# Approximate values from a learned model for known or invented materials (not calculations)

According to ML-r²SCAN, a neutral V_Si center in PbSiC₂ in I4̄2d (Si-rich) has a defect formation energy of 4.8 eV.
At the ML-r²SCAN+U level, a neutral Mg vacancy in Mg2ZnO3 in R3m (Mg-rich) shows a defect formation energy of 8.8 eV.
At the ML-r²SCAN level, a neutral V_Nb center in Hf₂NbTc₃ in P4/mmm (Nb-rich) shows a defect formation energy of 4.2 eV.
At the ML-r²SCAN level, a neutral Ru vacancy in HfRu4Al3 in Pmmm (Ru-rich) shows a defect formation energy of 1.6 eV.
At the ML-r²SCAN+rVV10 level, a neutral V_Cr center in CsCrMoTe₄ in I4̄ (Cr-rich) shows a defect formation energy of 1.9 eV.
At the ML-r²SCAN level, a neutral v_N center in Mg₄Ti₃VN₈ in P6₃/mmc (N-rich) shows a defect formation energy of 1.3 eV.
At the ML-r²SCAN+rVV10 level, a neutral V_Sr center in SrCdZnSb₂ in P3m1 (Sr-rich) shows a defect formation energy of 3.3 eV.
According to ML-r²SCAN, a neutral V_Al center in Y₂Al₃In₅O₁₅ in P6₃cm (Al-rich) has a defect formation energy of 12.2 eV.